Estimated by a model fitted to DFT

{"compound": "ZnSe", "system": "Sn interstitial [0], zinc-blende", "method": "ML-predicted HSE06", "kinetic barrier to long-range diffusion [eV]": 0.68}
{"compound": "bulk 2H-MoS2", "system": "nearest-neighbor pair of Si at a Mo site and Al on the Mo site", "method": "estimated HSE06", "binding energy (positive if they attract) (Al_Mo(-1) + Si_Mo(0) → Al_Mo–Si_Mo(-1)) [eV]": 0.39}
{"compound": "C", "space_group": "Fd-3m", "system": "Zr hopping via vacancies, diamond-cubic, on C's site, paired with a vacancy of C, charge -1", "method": "estimated r2SCAN", "kinetic barrier to long-range diffusion [eV]": 9.27}
{"compound": "HfZrO4", "space_group": "Pc", "system": "N atom at an interstitial site beside Y in place of one Zr atom, an ordered alloy", "method": "estimated HSE06", "remark": "shallow levels aren't counted", "0/-2 ionization level above the VBM [eV]": 2.74}
{"compound": "wurtzite ZnO", "system": "interstitial F adjacent to Hf at a site normally held by Zn", "method": "ML-HSE06", "binding energy of the +1 complex [eV]": 1.28}
{"compound": "Y2O3", "space_group": "Ia-3", "system": "Cl in interstitial configuration [+1], bixbyite", "method": "estimated r2SCAN", "hopping barrier for long-range diffusion [eV]": 1.68}
{"compound": "SiGe, ordered as zinc blende (the real alloy is random)", "system": "complex of substitutional Sr on the Ge site and an empty Si lattice site at nearest-neighbour separation", "method": "ML-predicted HSE06", "remark": "shallow levels aren't counted", "transition level above valence band (+1/0) [eV]": 0.06}
{"compound": "monoclinic HfO2", "system": "1NN complex of W occupying one Hf site with an interstitial Cr atom", "method": "surrogate HSE06", "remark": "shallow levels aren't counted", "ε(-2/-3) above the valence band maximum [eV]": 5.44}
{"compound": "wurtzite gallium nitride", "system": "Be replacing Ga complexed with the vanadium interstitial", "method": "estimated HSE06", "remark": "shallow levels aren't counted", "(2+/1+) CTL above the VBM [eV]": 2.05}
{"compound": "cuprite Cu2O", "system": "Ge at a Cu site next to S replacing an O atom", "method": "surrogate HSE06", "remark": "shallow levels aren't counted", "ε(0/-1) above the valence band maximum [eV]": 1.82}
{"compound": "TaN", "system": "Cr_N–V_N pair, WC-type", "method": "surrogate r2SCAN", "migration barrier [eV]": 4.84}
{"compound": "germanium", "system": "P at a Ge site paired with a Cl_i interstitial", "method": "surrogate HSE06", "binding energy at E_F = mid-gap [eV]": 0.05}
{"compound": "LaAlO3", "space_group": "R-3c", "system": "interstitial cobalt diffusion, rhombohedral, charge +3", "method": "ML-HSE06", "long-range migration barrier [eV]": 2.53}
{"compound": "hexagonal La2O3", "system": "interstitial C and a single S atom replacing O on neighbouring sites", "method": "ML-HSE06", "remark": "shallow levels aren't counted", "depth of the 0/-2 level below the CBM [eV]": 1.6}
{"compound": "Si2N2O", "space_group": "Cmc21", "system": "P migration by the interstitial mechanism, orthorhombic, charge +5", "method": "surrogate HSE06", "activation energy for migration [eV]": 2.03}
{"compound": "α-quartz SiO2", "system": "substitutional Al on the Si sublattice paired with N in place of one O atom", "method": "surrogate HSE06", "remark": "shallow levels aren't counted", "transition level above valence band (0/-1) [eV]": 3.03}